Machine-learning estimates, not calculations

According to ML-r2SCAN+rVV10, a MgF2(110)/HfPdSn(100) junction has a work of separation per unit area of 0.8 J/m^2.
According to ML-r2SCAN+rVV10, a KNdTe2(10-14)/MgSiAs2(110) junction has a work of separation per unit area of 0.5 J/m^2.
At the ML-r2SCAN+rVV10 level, the CoAl(110)/LaAlO3(11−20) interface (remark: this method failed a lab check: a work of adhesion's change between two substrates) shows an interface separation energy of 1.3 J/m^2.
According to ML-r2SCAN+rVV10, a CoGe(100)/InBO3(10-11) junction (remark: this method failed a lab check: work of separation) has a work of separation per unit area of 1.3 J/m^2.
At the ML-r2SCAN+rVV10 level, Pbam Y4C5(110) on P-3m1 TiTe2(0001) shows a work of separation per unit area of 1.2 J/m^2.
At the ML-r2SCAN+rVV10 level, P63mc CdS(10-10) on Cmcm AgCuS(100) shows a work of separation per unit area of 0.7 J/m^2.
According to ML-r2SCAN+rVV10, Fm-3m Au(111) on P63/mmc AlTi4N3(0001) has a work of separation per unit area of 4.7 J/m^2.
At the ML-r2SCAN+rVV10 level, the Be(0001)/Li2SiO3(100) interface (remark: this method failed a lab check: a work of adhesion's change between two substrates) shows an interface separation energy of 0.5 J/m^2.
At the ML-r2SCAN+rVV10 level, the Re(0001)/VSi2(11−21) interface (remark: this method has passed no lab check, and failed one on pairs that react) shows an interface separation energy of 4.5 J/m^2.
At the ML-r2SCAN+rVV10 level, a SrGa4(103)/BeO2H2(001) junction (remark: this method failed a lab check: work of separation) shows a work of separation per unit area of 0.5 J/m^2.
At the ML-r2SCAN+rVV10 level, a Pt(100)/GeAsSe(001) junction (remark: this method failed a lab check: work of separation) shows a work of separation per unit area of 1.8 J/m^2.
According to ML-r2SCAN+rVV10, a Zr5Si3(10-10)/SnO2(110) junction (remark: this method failed a lab check: work of separation) has a work of separation per unit area of 3.3 J/m^2.
According to ML-r2SCAN+rVV10, R-3m Ti8C5(01-15) on Immm Rb2PtS2(011) (remark: this method failed a lab check: work of separation) has a work of separation per unit area of 1.1 J/m^2.
According to ML-r2SCAN+rVV10, the Ca(111)/SrMoO3(110) interface (remark: this method has passed no lab check, and failed one on pairs that react) has an interface separation energy of 1.9 J/m^2.
At the ML-r2SCAN+rVV10 level, RuAl(110) on Nb2O5(111) (B-type pentoxide structure) (remark: this method failed a lab check: a work of adhesion's change between two substrates) shows an interface separation energy of 1.4 J/m^2.
At the ML-r2SCAN+rVV10 level, a ThIr5(0001)/Au(111) junction shows a work of separation per unit area of 3.2 J/m^2.
According to ML-r2SCAN+rVV10, a HoMg(110)/NbSe2(0001) junction has a work of separation per unit area of 2.2 J/m^2.
At the ML-r2SCAN+rVV10 level, a SnO2(110)/ZrCoBi(110) junction shows a work of separation per unit area of 2 J/m^2.
According to ML-r2SCAN+rVV10, a TiAl3(112)/LiBr(110) junction (remark: this method failed a lab check: work of separation) has a work of separation per unit area of 0.4 J/m^2.
According to ML-r2SCAN+rVV10, a Ba2Nb5O9(001)/hexagonal CdSe(10-10) junction (remark: this method failed a lab check: work of separation) has a work of separation per unit area of 0.8 J/m^2.
At the ML-r2SCAN+rVV10 level, a SrSb2O6(10-12)/SnO(001) junction shows a work of separation per unit area of 0.7 J/m^2.
According to ML-r2SCAN+rVV10, P6/mmm AlB2(0001) on P63/mmc Ta2AlC(0001) has a work of separation per unit area of 6.4 J/m^2.
At the ML-r2SCAN+rVV10 level, P6222 TaGe2(0001) on P63/mmc V2GaC(0001) shows a work of separation per unit area of 5.3 J/m^2.
According to ML-r2SCAN+rVV10, Fddd TiSi2(010) on Cmcm LaRh(010) has a work of separation per unit area of 2.4 J/m^2.
At the ML-r2SCAN+rVV10 level, an YSi(001)/NiGe(101) junction shows a work of separation per unit area of 2.5 J/m^2.
At the ML-r2SCAN+rVV10 level, the V(110)/Sn-ended SrSnO3(010) interface (remark: this method failed a lab check: a work of adhesion's change between two substrates) shows an interface separation energy of 4.6 J/m^2.
At the ML-r2SCAN+rVV10 level, the Pb(111)/LiNbO3(11−20) interface (remark: this method failed a lab check: a work of adhesion's change between two substrates) shows an interface separation energy of 0.4 J/m^2.
According to ML-r2SCAN+rVV10, a FeF2(110)/FeS2(100) junction has a work of separation per unit area of 0.9 J/m^2.
At the ML-r2SCAN+rVV10 level, a MnPt(110)/NbAs(001) junction shows a work of separation per unit area of 4 J/m^2.
At the ML-r2SCAN+rVV10 level, P213 RhSi(100) on R-3m KLaTe2(10-14) (remark: this method failed a lab check: work of separation) shows a work of separation per unit area of 1.2 J/m^2.
According to ML-r2SCAN+rVV10, a Nb2Se3(10-1)/TaSe3(10-2) junction has a work of separation per unit area of 0.4 J/m^2.
At the ML-r2SCAN+rVV10 level, a Sc2O2S(0001)/BeSe(111)A junction shows a work of separation per unit area of 1.8 J/m^2.